{"compound": "a-Sb8P4Te80S8 (at.%)", "method": "ML-r2SCAN+rVV10", "remark": "a learned potential made the glass", "density [g/cm³]": 5.51}
{"compound": "amorphous Zn85Zr12Ga3 oxide", "method": "ML-r2SCAN+rVV10", "remark": "a learned potential made the glass", "density [g/cm³]": 5.52}
{"compound": "Ni69La23P8 metallic glass (at.%)", "method": "ML-r2SCAN", "remark": "a learned potential made the glass", "density [g/cm³]": 7.75}
{"compound": "a-(SnO2)0.86(P2O5)0.075(ZnO)0.065", "method": "ML-r2SCAN+rVV10", "remark": "a learned potential made the glass", "density [g/cm³]": 5.89}